Estimates, from a fitted model

# ML-estimated E_g [eV]
NaSnAsO4 [Pnnm] is 3.8
Al0.49In0.51P is 2.3
K2NaScBr6 is 4.0
CaNb1.88Ta0.12O4 is 1.8
In1.04Bi0.96Se3 [R-3m] is 0.8
AsBi2O2 is 1.1
CuS1.4Te0.6 is 1.2
SrCdSnSe4 is 2.1